Estimates, from a fitted model

Quick answer: FeP$_3$RuO$_8$ has a room-temperature ML-estimated band gap energy of 1.31 electron-volts.